# A fitted model's guesses

ML-HSE06 run on monoclinic Ac2Pr2Fe4Si5Ge (Cm) (remark: 4f levels left out) finished: estimated band gap = 0.0 eV
ML-HSE06 run on YPS4 (I41/acd) finished: estimated band gap = 3.2 eV
ML-HSE06 run on monoclinic BeF2 (Cm) finished: estimated band gap = 10.3 eV
ML-HSE06 run on orthorhombic Sr2TaN3 (Cmcm) finished: estimated band gap = 2.3 eV
ML-HSE06 run on KO3 (P21/c) finished: estimated band gap = 3.2 eV
ML-HSE06 run on monoclinic CsCaCuBr4 (C2/m) finished: estimated band gap = 4.1 eV
ML-GW (G0W0@r2SCAN) run on orthorhombic RbPaNpO6 (Imma) finished: estimated band gap = 3.3 eV
ML-HSE06 run on tetragonal MgBiS2F (P4/nmm) finished: estimated band gap = 1.2 eV
ML-HSE06 run on tetragonal YPO4 (I4_1/amd) finished: estimated band gap = 8.0 eV
ML-GW (G0W0@r2SCAN) run on BeSiAs2 (I-42d) finished: estimated band gap = 1.9 eV
ML-HSE06 run on rhombohedral Sm3AlO6 (R-3) (remark: 4f levels left out) finished: estimated band gap = 5.9 eV
ML-HSE06 run on cubic Cs2SrNi(NO2)6 (Fm-3) finished: estimated band gap = 4.1 eV
ML-HSE06 run on triclinic TlGa4Al3I16 (P1) finished: estimated band gap = 3.6 eV
ML-HSE06 run on monoclinic Ca6CdIn2Bi7 (Pc) finished: estimated band gap = 0.0 eV
ML-HSE06 run on tetragonal Sr2YBiSe5 (P4/mmm) finished: estimated band gap = 0.7 eV
ML-HSE06 run on monoclinic Rb2TlBi3Se6 (C2/m) finished: estimated band gap = 1.2 eV
ML-HSE06 run on tetragonal HoLu3Sb4 (P4_12_12) (remark: 4f levels left out) finished: estimated band gap = 0.0 eV
ML-HSE06 run on Sr4CaSnBi2AsP (Ibam) finished: estimated band gap = 0.6 eV
ML-HSEsol run on rhombohedral GeHg7Mg8Se8S8 (R3m) finished: estimated band gap = 0.8 eV
ML-HSE06 run on monoclinic Sr3RhO6 (C2/m) finished: estimated band gap = 1.5 eV
ML-GW (G0W0@r2SCAN) run on PbZn16Zr7O32 (C2/m) finished: estimated band gap = 3.7 eV
ML-HSE06 run on Na2Ca2N (R-3m) finished: estimated band gap = 0.0 eV
ML-QSGW run on monoclinic Na4Be9Tl2Se18 (C2/m) finished: estimated band gap = 2.7 eV
ML-HSE06 run on Sn16Te8Se7S (P21) finished: estimated band gap = 0.6 eV
ML-HSE06 run on triclinic CaNiCl4 (P-1) finished: estimated band gap = 4.3 eV
ML-HSE06 run on Ba5Nd6Br2O13 (P2/c) (remark: 4f levels left out) finished: estimated band gap = 4.3 eV
an ML model of an optimally tuned hybrid with spin-orbit coupling run on monoclinic Cs2SiSe3 (C2/m) finished: estimated band gap = 4.4 eV
ML-HSE06 run on orthorhombic Pd8CoSe2 (Cmmm) finished: estimated band gap = 0.0 eV
ML-HSE06 run on monoclinic BaLaNbO5 (P2_1/c) finished: estimated band gap = 4.7 eV
ML-GW (G0W0@r2SCAN) run on orthorhombic Hg2BaH6 (Cmce) finished: estimated band gap = 2.9 eV
ML-HSE06 run on triclinic Nb9As9C9NClO2 (P-1) finished: estimated band gap = 0.0 eV
ML-HSE06 run on tetragonal Ag2ZnPbSe4 (I-42m) finished: estimated band gap = 0.0 eV